Estimates, from a fitted model

> what's the room-temperature ML-estimated cell parameter a of Sm1 Sn6 V6 (P6/mmm)?
0.658 nm
> what's the room-temperature ML-estimated longitudinal velocity of CeNi$_{0.96}$V$_{0.04}$Sb?
4080 m/s
> what's the room-temperature ML-estimated highest phonon frequency ω_max of Br$_{7}$Mn$_{2}$Rb$_{3}$?
228 cm⁻¹
> what's the room-temperature ML-estimated thermal expansion coefficient of K$_{2}$O$_{7}$Si$_{2}$Sn$_{2}$?
19.3 ppm/°C
> what's the room-temperature ML-estimated Debye temperature of F2?
110 kelvin
> what's the room-temperature ML-estimated band gap of Bi$_{1.82}$In$_{0.18}$Te$_{3}$?
0.13 electronvolts
> what's the room-temperature ML-estimated volume resistivity of Pt$_{2.91}$Cu$_{1.09}$?
12.5 μΩ·cm
> what's the room-temperature ML-estimated room-temperature thermal conductivity of Zr$_{0.78}$Y$_{0.22}$O$_{1.926}$?
2.90 W/m·K
> what's the room-temperature ML-estimated volume modulus of I$_{3}$N?
8.9 GPa
> what's the room-temperature ML-estimated Debye temperature of Be3Ga2Si6O18?
720 kelvin
> what's the room-temperature ML-estimated room-temperature thermal conductivity of SrH4SO6?
1.13 W/m·K
> what's the room-temperature ML-estimated lattice constant c of AuGa$_{3}$La (I4mm)?
13.43 Å
> what's the room-temperature ML-estimated volume modulus of Ti$_{3}$Si$_{0.1}$Ge$_{0.9}$C$_{2}$?
179 GPa
> what's the room-temperature ML-estimated static dielectric constant of Fe$_{5}$La$_{3}$O$_{21}$W$_{3}$?
8.2
> what's the room-temperature ML-estimated band gap of ZnCu$_{2}$Sn$_{0.58}$Ge$_{0.42}$S$_{4}$?
1.49 electronvolts
> what's the room-temperature ML-estimated mean atomic volume of CsNdO$_{7}$P$_{2}$?
16.5 Å³ per atom